Ca2ScMoO6 (P4/nmm) | ML-r2SCAN+U | effective mass of a hole (m*<sub>h</sub>) 4.0 m₀
KZnInF6 (Imma) | ML-DFT (r2SCAN) | effective mass of a hole (m*<sub>h</sub>) 1.89 m₀
NaCsSn2As2 (P3m1) | ML-r2SCAN+rVV10 | effective mass of a hole (m*<sub>h</sub>) 0.39 m₀
LaSrGeO4 (Aem2) | ML-r2SCAN+U | effective mass of a hole (m*<sub>h</sub>) 1.22 m₀
Sr<sub>6</sub>InCr(YO<sub>3</sub>)<sub>6</sub> (R-3) | ML-r2SCAN+U | effective mass of a hole (m*<sub>h</sub>) 20.9 m₀
Ca<sub>3</sub>Mg<sub>5</sub>F<sub>16</sub> (P2/c) | ML-r2SCAN+rVV10 | effective mass of a hole (m*<sub>h</sub>) 15.0 m₀
RbNb(PO<sub>4</sub>)<sub>2</sub> (P-3) | ML-DFT (r2SCAN) | effective mass of a hole (m*<sub>h</sub>) 5.8 m₀
SnC4N6 (Pnma) | ML-DFT (r2SCAN) | effective mass of a hole (m*<sub>h</sub>) 2.59 m₀
CsRb2LiO2 (Pnnm) | ML-DFT (r2SCAN) | effective mass of a hole (m*<sub>h</sub>) 6.7 m₀
CsH<sub>5</sub>P<sub>2</sub>O<sub>6</sub> (Cc) | ML-DFT (r2SCAN) | effective mass of a hole (m*<sub>h</sub>) 10.7 m₀
Cd<sub>4</sub>ZnTe<sub>5</sub> (I-4) | ML-r2SCAN+rVV10 | effective mass of a hole (m*<sub>h</sub>) 0.59 m₀
Sr<sub>2</sub>ThCd<sub>2</sub>Sb<sub>4</sub> (C2/m) | ML-r2SCAN+rVV10 | effective mass of a hole (m*<sub>h</sub>) 0.39 m₀
LiAgAl2Te4 (Pc), carriers: holes | ML-HSE06 with spin-orbit coupling where it matters, averaged at 300 K, over all directions | direction-averaged hole mass from HSE06 0.73 m₀
PdSeCl<sub>2</sub> (P-1) | ML-r2SCAN+rVV10 | effective mass of a hole (m*<sub>h</sub>) 1.94 m₀
ScNbNi<sub>2</sub>Sn<sub>2</sub> (R3m) | ML-DFT (r2SCAN) | effective mass of a hole (m*<sub>h</sub>) 1.04 m₀
Cs<sub>3</sub>P<sub>3</sub>Br<sub>2</sub>Cl<sub>4</sub>O<sub>6</sub> (Pnma) | ML-r2SCAN, averaged at 300 K, over all directions | average hole effective mass 11.0 m₀
Mg<sub>2</sub>SeBr<sub>2</sub> (R-3m) | ML-r2SCAN+rVV10 | effective mass of a hole (m*<sub>h</sub>) 1.45 m₀
Ni<sub>3</sub>HfO<sub>5</sub> (Cm) | ML-DFT (r2SCAN) | effective mass of a hole (m*<sub>h</sub>) 2.86 m₀
Rb<sub>2</sub>PbSSe (P2<sub>1</sub>/m) | ML-r2SCAN+rVV10 | effective mass of a hole (m*<sub>h</sub>) 1.20 m₀
Ag2Cr2VS6 (C2/m) | ML-DFT (r2SCAN) | effective mass of a hole (m*<sub>h</sub>) 2.06 m₀
Rb<sub>3</sub>Cs<sub>3</sub>CaF<sub>8</sub> (R-3m) | ML-r2SCAN+rVV10 | effective mass of a hole (m*<sub>h</sub>) 6.9 m₀
K2Na3LiAg2Cl8 (R-3m) | ML-DFT (r2SCAN) | effective mass of a hole (m*<sub>h</sub>) 4.8 m₀
Sn<sub>3</sub>Ge<sub>2</sub>O<sub>8</sub> (P2<sub>1</sub>) | ML-DFT (r2SCAN) | effective mass of a hole (m*<sub>h</sub>) 2.03 m₀
CaInTaO<sub>5</sub> (C2/c) | ML-DFT (r2SCAN) | effective mass of a hole (m*<sub>h</sub>) 3.12 m₀
BaSr<sub>3</sub>Li<sub>4</sub>Sm<sub>4</sub>Te<sub>12</sub> (P1) | ML-r2SCAN+rVV10 | effective mass of a hole (m*<sub>h</sub>) 0.63 m₀
LaZrIn3PbO10 (P-3m1) | ML-DFT (r2SCAN) | effective mass of a hole (m*<sub>h</sub>) 2.76 m₀
CaNiCo2O6 (Cm) | ML-DFT (r2SCAN) | effective mass of a hole (m*<sub>h</sub>) 4.4 m₀
SbAs<sub>3</sub>Se<sub>6</sub> (I4<sub>1</sub>22) | ML-r2SCAN+rVV10 | effective mass of a hole (m*<sub>h</sub>) 0.73 m₀
Cr<sub>2</sub>Cd<sub>2</sub>Ag<sub>2</sub>Cl<sub>9</sub>F<sub>3</sub> (P-1) | ML-r2SCAN+U | effective mass of a hole (m*<sub>h</sub>) 4.9 m₀
AgGaTeS (Cc) | ML-r2SCAN+rVV10 | effective mass of a hole (m*<sub>h</sub>) 0.56 m₀
Np<sub>2</sub>BiAlO<sub>6</sub> (P2<sub>1</sub>/c) | ML-DFT (r2SCAN) | effective mass of a hole (m*<sub>h</sub>) 14.3 m₀
Sr2SBr2 (P-3m1) | ML-r2SCAN+rVV10 | effective mass of a hole (m*<sub>h</sub>) 1.76 m₀